Rough figures, taken from calculations and perturbed at random.

In the approximate PBE0 description of the Sc-Si pair (Sc_Hf–Si_Hf) in polar orthorhombic HfO2 (Pca21, orthorhombic), the binding energy (positive if they attract) (Sc_Hf(-1) + Si_Hf(-1) → Sc_Hf–Si_Hf(-2)) is about 0.32 eV.
Method: approximate HSE06; property: binding energy (positive if they attract) (Fermi level at the conduction band's bottom); structure: the N-Re pair (N_Se–Re_W) in 2H-WSe2 (remark: the donor level of Re_W is probably too deep); value: about -0.34 eV.
The approximate r2SCAN functional places the binding energy (positive if they attract) (In_Zn(+1) + Li_Zn(-1) → In_Zn–Li_Zn(0)) for the In-Li pair (In_Zn–Li_Zn) in zinc-blende ZnSe at about -0.06 eV.
Evaluating the binding energy (positive if they attract) (Si_Hf(-1) + Ta_Hf(0) → Si_Hf–Ta_Hf(-1)) for Si on Hf's site next to Ta on Hf's site in HfZrO4 (Pc, an ordered alloy) with approximate r2SCAN gives 0.43 eV.
Density functional theory with approximate HSE06 puts the binding energy (positive if they attract) (O_N(+1) + v_Al(0) → O_N–v_Al(+1)) for the O-vacancy pair (O_N–V_Al) in w-AlN (remark: v_Al can rearrange into a lower defect) at about 1.35 eV.
For Sc on Zr's site next to Si on Zr's site in monoclinic ZrO2 (P21/c) (remark: some electrons of Sc_Zr–Si_Zr(-3) may be the host's own; some electrons of Si_Zr(-2) may be the host's own), we find the approximate HSE06 binding energy (positive if they attract) (Sc_Zr(-1) + Si_Zr(-2) → Sc_Zr–Si_Zr(-3)) to be about 0.0 eV.
Approximate HSE06 binding energy (positive if they attract) (Al_Ti(-1) + F_O(+1) → Al_Ti–F_O(0)) for the Al-F pair (Al_Ti–F_O) in rutile (TiO2) (remark: sensitive to the host's soft mode): about -0.02 eV.
For the vacancy-H pair (V_Se–H_i) in 2H-WSe2 (P63/mmc, hexagonal), the binding energy (positive if they attract) (v_Se(-1) + H_i(0) → v_Se–H_i(-1)) at the approximate HSE06 level of theory is about 1.9 eV.
We consider the Ti-vacancy pair (Ti_Ga–V_Ga) in β-Ga2O3 (remark: v_Ga can rearrange into a lower defect), for which the approximate r2SCAN binding energy (positive if they attract) (Ti_Ga(+1) + v_Ga(0) → Ti_Ga–v_Ga(+1)) is about 0.44 eV.
Density functional theory with approximate HSE06 puts the binding energy (positive if they attract) (Fermi level at mid-gap) for the K-Na pair (K_Sn–Na_Sn) in α-SnO at -0.19 eV.
Next is the Hf-W pair (Hf_In–W_In) in InGaZnO4 (P2/m, monoclinic, ordered alloy) (remark: Hf_In–W_In(+4) may not be converged; W_In(+3) may not be converged), where approximate HSE06 puts the binding energy (positive if they attract) (Hf_In(+1) + W_In(+3) → Hf_In–W_In(+4)) at about -0.33 eV.
Modelling the Ge-Mg pair (Ge_Si–Mg_Si) in 4H-SiC (P63mc, hexagonal) with approximate HSE06, one finds that the binding energy (positive if they attract) (Fermi level at the conduction band's bottom) is -0.1 eV.
We report the approximate PBE0 binding energy (positive if they attract) (F_O(+1) + Ge_Y(+1) → F_O–Ge_Y(+2)) for the F-Ge pair (F_O–Ge_Y) in C-type Y2O3 as -0.26 eV.
[approximate r2SCAN] The binding energy (positive if they attract) (B_Si(-1) + H_i(-1) → B_Si–H_i(-2)) for B on Si's site next to interstitial H in α-quartz SiO2 (P3221) (remark: B_Si–H_i(-2) is lower with its parts further apart; the host may rearrange around B_Si–H_i(-2)) is -1.85 eV.
